# ML estimates for known or invented materials

ML-r2SCAN+rVV10 with HSE06 band edges run on Al3Sc (111)/PbF2 (111) stack finished: electron barrier = 1.86 eV
ML-r2SCAN+rVV10 with HSE06 band edges run on Cu (111)/corundum-type Ga2O3 (01−12) stack finished: electron barrier = 1.43 eV
ML-r2SCAN+rVV10 with HSE06 band edges run on Pb(001) on CaF2(110) (fluorite structure) finished: electron barrier = 4.46 eV
ML-r2SCAN+rVV10 with HSE06 band edges run on Sb (0001)/SrF2 (110) stack finished: electron barrier = 5.05 eV